Neural-network predictions for real and hypothetical materials:

## scandium orthovanadate (ScVO4) (space group Cmcm), H interstitial
ML-DD-RSH-CAM results
remark: further charges may be stable
trap level E_t − E_v (+/0): 3.21 eV

## YAgTe2 (space group P-421m), Y-site Ce
ML-DD-RSH-CAM results
remark: further charges may be stable
trap level E_t − E_v (+/0): 0.01 eV

## Ca2ThSi8O20 (space group I422), Th-site Mn
ML-DD-RSH-CAM results
remark: further charges may be stable
trap level E_t − E_v (+/0): 1.20 eV

## NiAlON (space group Pmc21), N vacancy
ML-r²SCAN with HSE06 band edges results
remark: further charges may be stable
trap level E_t − E_v (+/0): 1.70 eV